In place of calculations or measurements, all entries below give a machine-learned model's estimate of what the named method would yield. Some random noise has been added.

The predicted interfacial segregation energy (energy at the preferred interface site, taking the semiconductor interior as zero) for interstitial Cr at the boundary between Ge(110) and a film of Er3Si5 (remark: an idealized interface), using ML-predicted r²SCAN, is -2.5 eV.
For reference, the ML-predicted r²SCAN+rVV10 relaxed adhesion energy (work per area to split the interface, minimized over which surface keeps the impurity) for a film of Ta(110) on ZrO2(101) (tetragonal zirconia type) with H at 0.89 monolayer coverage at the interface (remark: this method failed a lab check: a work of adhesion's change between two substrates) is 1.0 J m-2.
With ML-predicted r²SCAN, the work of separation after relaxation for the Au(001)/rock salt-structured TaC(001) stack with 3.8 atoms of O per square nanometre between the layers (remark: not checked against measurements) is about 0.3 J m-2.
Within the ML-predicted r²SCAN approximation, the bulk-to-interface segregation energy for ScRu on Ge(001) with Sn occupying one Ge site at the interface (remark: an idealized interface) takes the value 0.56 eV.
The ML-predicted r²SCAN+rVV10 data give the interfacial work of separation for Ru(0001) on TiO2(110) (rutile type) with 1.3e15 atoms/cm² of F trapped beneath the film (remark: this method failed a lab check: a work of adhesion's change between two substrates) as about 0.54 J m-2.
In the case of a defect pair of hydrogen at the antimony position and silicon at the antimony position in gallium antimonide-I, the binding energy (positive if they attract) (between neutral defects) from ML-predicted HSE06 is 0.5 eV.
Q: What is the ML-predicted HSE06 binding energy (positive if they attract) (between neutral defects) for V_Si–Mo_Si in O4SiZr (I41/amd, no. 141)? A: 3.51 eV.
